formula; space group; case; theory; remark; result
In (101) on top of calcium hexaboride-type YB₆ (111); -; -; ML-r2SCAN+rVV10; this method failed a lab check; wetting angle θ 32 deg
bismuth indate (BiInO₃); Pnma, no. 62; (001) surface plane; ML-DFT (r2SCAN); -; position of filled surface states above the valence band edge 0.151 eV
Ba₁₂Sr₄PtRh₃Au₄; C2/c, no. 15; -; ML-DFT (r2SCAN); -; T_vis of a 10 nm film 44.3 %
Mg2CuGa7; P-4m2; -; ML-DFT (r2SCAN); -; C11 93 GPa